These calculated values have been blurred a little, so none is exact

With approximate HSE, we obtain for Be on Si's site next to interstitial F in 4H-SiC [P63mc] (remark: Be_Si–F_i can rearrange into a lower defect) a pairing energy for Be_Si (q = -1) + F_i (q = +1) → (Be_Si-F_i) (q = 0) (positive = bound) of 2.77 eV. With approximate HSE, we obtain for C on O's site next to Si on Al's site in alpha-Al2O3 [R-3c] a (+2/+1) defect level above the top of the valence band of 2.11 eV. Calculations on the (Cd_Ga–V_P) defect complex in zinc-blende GaP with approximate HSE (remark: v_P can rearrange into a lower defect) yield a pairing energy for Cd_Ga (q = -1) + V_P (q = +1) → (Cd_Ga-V_P) (q = 0) (positive = bound) of 0.95 eV. With approximate HSE, we obtain for the (C_N–V_N) defect complex in h-BN [P63/mmc] (remark: C_N–v_N(0) has rearranged away from the named sites; C_N–v_N(-1) has rearranged away from the named sites) a (0/-1) defect level below the bottom of the conduction band of 1.05 eV.